Estimates for ideal, clean interfaces

Calculations on Pm-3m TiTc(111) on P6/mmm YCu5(0001) with estimated r²SCAN+rVV10 yield an interfacial work of separation of 3.47 J m-2. Calculations on cubic In2O3(100) on top of rhombohedral MgCN2(01-12) with estimated r²SCAN+rVV10 yield an interfacial work of separation of 0.92 J m-2. With estimated r²SCAN+rVV10, we obtain for H-phase Ti2AlN(10-10) on top of orthorhombic CaSO4(100) (remark: this method failed a lab check: work of separation) an interfacial work of separation of 0.46 J m-2. Calculations on cubic AlAs(100) on top of cubic AlP(100) with estimated r²SCAN+rVV10 yield an interfacial work of separation of 2.86 J m-2. Calculations on Fd-3m LuRh2(110) on Im-3m Na(110) with estimated r²SCAN+rVV10 yield an interfacial work of separation of 1.63 J m-2. Calculations on orthorhombic Sr2Ge(100) on top of trirutile ZnSb2O6(101) with estimated r²SCAN+rVV10 yield an interfacial work of separation of 2.72 J m-2. With estimated r²SCAN+rVV10, we obtain for orthorhombic Hf3AlN(010) on top of cubic Ni3Ge(111) an interfacial work of separation of 4.45 J m-2. Calculations on cubic LiBr(100) on top of trigonal Cs2PtC2(10-10) with estimated r²SCAN+rVV10 yield an interfacial work of separation of 0.23 J m-2. With estimated r²SCAN+rVV10, we obtain for Fm-3m LaMg3(111) on P42/mnm CoGa3(111) an interfacial work of separation of 2.64 J m-2. With estimated r²SCAN+rVV10, we obtain for hexagonal TiB2(0001) on top of orthorhombic IrGe(011) an interfacial work of separation of 4.66 J m-2. Calculations on FeB-type TiB(210) on top of tetragonal Mo3B2(110) with estimated r²SCAN+rVV10 yield an interfacial work of separation of 5.24 J m-2. Calculations on P-62m Pd2Si(10-10) on Pm-3m MgPd(110) with estimated r²SCAN+rVV10 yield an interfacial work of separation of 2.76 J m-2. With estimated r²SCAN+rVV10, we obtain for cubic Rb2O(110) on top of rhombohedral AgScO2(01-12) an interfacial work of separation of 1 J m-2. With estimated r²SCAN+rVV10, we obtain for Fd-3m Ge(111) on I-42d CuBS2(110) an interfacial work of separation of 0.84 J m-2. Calculations on MgCu2-type ScNi2(100) on top of NaCl-type InTe(100) with estimated r²SCAN+rVV10 yield an interfacial work of separation of 2.05 J m-2. Calculations on tetragonal CrO2(110) on top of cubic V3Sn(110) with estimated r²SCAN+rVV10 yield an interfacial work of separation of 4.9 J m-2. Calculations on cubic Cs2SnCl6(110) on top of cubic SrZrO3(110) with estimated r²SCAN+rVV10 yield an interfacial work of separation of 0.33 J m-2. Calculations on hexagonal Pm(0001) on top of CrSi2-type TaGe2(0001) with estimated r²SCAN+rVV10 yield an interfacial work of separation of 2.95 J m-2. With estimated r²SCAN+rVV10, we obtain for tetragonal HfH2(101) on top of body-centered cubic Ta(110) an interfacial work of separation of 3.76 J m-2. Calculations on P6/mmm HfB2(10-11) on R-3m PdCoO2(01-12) with estimated r²SCAN+rVV10 yield an interfacial work of separation of 2.81 J m-2. Calculations on I4/mcm CuAl2(110) on Pm-3m SrTl(111) with estimated r²SCAN+rVV10 yield an interfacial work of separation of 1.57 J m-2. Calculations on hexagonal Ru(10-10) on top of CrB-type TaB(111) with estimated r²SCAN+rVV10 yield an interfacial work of separation of 5.48 J m-2. Calculations on cubic LuRh2(100) on top of B2 TmTl(100) with estimated r²SCAN+rVV10 yield an interfacial work of separation of 3.85 J m-2. Calculations on Fm-3m HgPo(100) on Pnma IrGe(011) with estimated r²SCAN+rVV10 yield an interfacial work of separation of 1.37 J m-2.